Estimates, from a fitted model

Columns: ML-estimated static dielectric constant; ML-estimated bandgap [electron-volts]; ML-estimated ΔH_f [eV/at.]; ML-estimated shear modulus [GPa]
Ba2TbTi0.1Nb0.9Ce0.018O6.04 (space group I4/m) = 40.4, 3.61, -3.4, 71
Sr2O3 = 12.1, 4.17, -2.5, 42.4
BiEuO$_3$ = 26.6, 2.55, -2.4, 49.1
PbMoSe$_4$Cl$_{18}$ = 6.8, 2.31, -0.65, 5.8
TiGaSbO$_6$ = 23.7, 3.34, -2.3, 109
selenium tetrafluoride (SeF$_4$) = 7.0, 5.94, -1.7, 7.0
La3ZnO6 (space group Cmmm) = 26.0, 4.51, -3.3, 49.9
Be$_{0.5}$Mg$_{0.5}$O = 8.7, 8.52, -3.1, 126